Within ML-r²SCAN with HSE06 band edges, a LuB2/GaAs(001) Schottky contact (remark: this method failed a lab check) is found to have a φ_Bn of 0.36 eV.
Within ML-r²SCAN with HSE06 band edges, TiNi on CdSe(10-10) (remark: this method failed a lab check) is found to have a φ_Bn of -0.22 eV.
a NbIr/ZnSe(001) Schottky contact was studied in ML-r²SCAN with HSE06 band edges (remark: this method failed a lab check), where its φ_Bn equals 1.23 eV.
Within ML-r²SCAN with HSE06 band edges, a TiNi2Ga/AlGaN2(000-1) Schottky contact (remark: this method failed a lab check) is found to have a φ_Bn of 1.75 eV.
a Zr2Rh/CdTe(001) Schottky contact was studied in ML-r²SCAN with HSE06 band edges (remark: this method failed a lab check), where its φ_Bn equals 0.32 eV.
Within ML-r²SCAN with HSE06 band edges, ZrGa2 on ZnSe(001) (remark: this method failed a lab check) is found to have a φ_Bn of 0.93 eV.
Within ML-r²SCAN with HSE06 band edges, an YCu2/Ge(110) Schottky contact (remark: this method failed a lab check) is found to have a φ_Bn of 0.48 eV.
Within ML-r²SCAN with HSE06 band edges, an In/c-BN(110) Schottky contact (remark: this method failed a lab check) is found to have a φ_Bn of 2.02 eV.
a VRh/ZnSe(001) Schottky contact was studied in ML-r²SCAN with HSE06 band edges (remark: this method failed a lab check), where its φ_Bn equals 1.23 eV.
Cd on SiGe(110) was studied in ML-r²SCAN with HSE06 band edges (remark: this method failed a lab check), where its φ_Bn equals 0.86 eV.
a Rh2Sn/CdSe(000-1) Schottky contact was studied in ML-r²SCAN with HSE06 band edges (remark: this method failed a lab check), where its φ_Bn equals 0.19 eV.
Within ML-r²SCAN with HSE06 band edges, a ZrPt3/3C-SiC(001) Schottky contact (remark: this method failed a lab check) is found to have a φ_Bn of 0.70 eV.
Within ML-r²SCAN with HSE06 band edges, a NiSi/CdTe(110) Schottky contact (remark: this method failed a lab check) is found to have a φ_Bn of 0.18 eV.
Within ML-r²SCAN with HSE06 band edges, a TiIr3/Cd2SeTe(110) Schottky contact (remark: this method failed a lab check) is found to have a φ_Bn of -0.14 eV.
a Pd2Si/SiGe(110) Schottky contact was studied in ML-r²SCAN with HSE06 band edges (remark: this method failed a lab check), where its φ_Bn equals 0.74 eV.
Within ML-r²SCAN with HSE06 band edges, a Mo3Si/GaN(0001) Schottky contact (remark: this method failed a lab check) is found to have a φ_Bn of 0.92 eV.
Within ML-r²SCAN with HSE06 band edges, Nb3Te on diamond(111) (remark: this method failed a lab check) is found to have a φ_Bn of 4.01 eV.
Within ML-r²SCAN with HSE06 band edges, a V2C/Si(111) Schottky contact, with As segregated at the interface (remark: this method failed a lab check) is found to have a φ_Bn of 0.43 eV.
a BeAu/InP(001) Schottky contact was studied in ML-r²SCAN with HSE06 band edges (remark: this method failed a lab check), where its φ_Bn equals 0.42 eV.
Within ML-r²SCAN with HSE06 band edges, AuIn2 on Si(110), with segregated P (remark: this method failed a lab check) is found to have a φ_Bn of 0.51 eV.
Within ML-r²SCAN with HSE06 band edges, an ErS/InAlP2(110) Schottky contact (remark: this method failed a lab check; 4f levels left out) is found to have a φ_Bn of 1.13 eV.
Within ML-r²SCAN with HSE06 band edges, a PtSn2/Ga2AsP(001) Schottky contact (remark: this method failed a lab check) is found to have a φ_Bn of 1.23 eV.
Within ML-r²SCAN with HSE06 band edges, TiC on SiGe(001) (remark: this method failed a lab check) is found to have a φ_Bn of 0.53 eV.
Within ML-r²SCAN with HSE06 band edges, an AuSn/AlAs(110) Schottky contact (remark: this method failed a lab check) is found to have a φ_Bn of 1.04 eV.